Estimates for ideal, clean interfaces

1. film of orthorhombic Ni2Si (101) on orthorhombic Li2PdO2 (011): estimated r2SCAN+rVV10 (remark: this method failed a lab check: work of separation) ideal work of separation (W_sep) 1.11 J/m^2
2. film of cubic Li (111) on rhombohedral MgAl2Se4 (0001): estimated r2SCAN+rVV10 (remark: this method failed a lab check: work of separation) ideal work of separation (W_sep) 0.45 J/m^2
3. P4/mmm NbIr(100) on P63/mmc Zn(0001): estimated r2SCAN+rVV10 ideal work of separation (W_sep) 3.51 J/m^2
4. film of hexagonal Be (10-11) on hexagonal Ru (10-10): estimated r2SCAN+rVV10 ideal work of separation (W_sep) 5.1 J/m^2